ScBi<sub>3</sub>S<sub>6</sub> (R-3, No. 148) was studied in ML-r²SCAN + SOC, where its CB spin-splitting coefficient α equals 0.0000 eV Å. Ti2MgPd (P4/mmm) was studied in ML-DFT-r2SCAN, where its C13 equals 86 GPa. Within ML-DFT-r2SCAN, LaCu<sub>2</sub>GeNi (I4mm, No. 107) is found to have a wavelength at the reflectance minimum of 529 nm. Within ML-r²SCAN with HSE06 band edges, the H interstitial in α-pentalithium aluminate (under the most favorable growth conditions for the defect) (remark: further charges may be stable) is found to have a charge-state 0 formation energy (E<sub>F</sub> at the VB maximum) of 3.09 eV. Within ML-DFT-r2SCAN, Au<sub>4</sub>Pt<sub>2</sub>PdZrTh<sub>2</sub> (P4/mmm, No. 123) is found to have a 700–1350 nm absorption cross section per volume of a sphere in water in the small-particle limit of 6.70 μm²/μm³. Within ML-DFT-r2SCAN, GaRhMn (P6<sub>3</sub>/mmc, No. 194) is found to have an unscreened Drude ħω_p of 5.45 eV. Within ML-DFT-r2SCAN, Zn<sub>3</sub>Rh<sub>4</sub>Sr<sub>2</sub> (C2/m, No. 12) is found to have a width of the hyperbolic region of 0.000 eV. Tc3SiAs6 (R-3m) was studied in ML-r²SCAN+rVV10, where its cohesive energy equals 4.59 eV atom⁻¹.